{"formula": "hexagonal hafnium metal (Hf)", "sg": "P63/mmc", "case": "single rhodium impurity atom", "xc": "ML-r2SCAN", "solution energy relative to the elemental solute [eV]": -0.20}
{"formula": "amorphous Zr52Te48 oxide", "xc": "ML-r²SCAN+rVV10", "remark": "a learned potential made the glass", "energy of formation [eV per atom]": -2.42}